Estimates for ideal, clean interfaces

| Formula | Method | Remark | Work of separation W_sep [J/m2] |
|---|---|---|---|
| anti-rutile-structured Ti₂N (110)–Ce (001) interface | ML-predicted r2SCAN+rVV10 | this method has passed no lab check, and failed one on pairs that react | 2.8 |
| hexagonal LiPd (101̄0) deposited on tetragonal MgSiAs₂ (110) | ML-predicted r2SCAN+rVV10 | this method failed a lab check: work of separation | 1.96 |
| fcc Pd (100) deposited on stannite Cu₂CdGeTe₄ (001) | ML-predicted r2SCAN+rVV10 | this method failed a lab check: work of separation | 2.32 |
| C2/m TaSb2(001) on P2/c ScTaO4(110) | ML-predicted r2SCAN+rVV10 | this method failed a lab check: work of separation | 1.76 |
| tetragonal Cr₅B₃ (001) deposited on cubic Mo₃Si (100) | ML-predicted r2SCAN+rVV10 | - | 5.42 |
| tetragonal Mn₂Au (001) deposited on monoclinic MoO₂ (101̄) | ML-predicted r2SCAN+rVV10 | - | 2.38 |
| cubic ScAl₃ (111) deposited on tetragonal Ba₂CaWO₆ (101) | ML-predicted r2SCAN+rVV10 | this method failed a lab check: work of separation | 1.5 |
| cubic YB₆ (110) deposited on MoSi2-type TaNi₂ (001) | ML-predicted r2SCAN+rVV10 | - | 3.95 |
| bcc Mo (100) deposited on tetragonal Ga₂AsP (001) [zincblende (100)] | ML-predicted r2SCAN+rVV10 | this method failed a lab check: work of separation | 3.02 |
| P63mc ZnO(0001)B on Fm-3m ZrO2(111) | ML-predicted r2SCAN+rVV10 | - | 2.02 |
| Pm-3m ZrRh3(100) on Cmcm Ta3N5(001) | ML-predicted r2SCAN+rVV10 | this method failed a lab check: work of separation | 2.97 |
| Pm-3m NdB6(111) on Fm-3m VH2(111) | ML-predicted r2SCAN+rVV10 | - | 2.24 |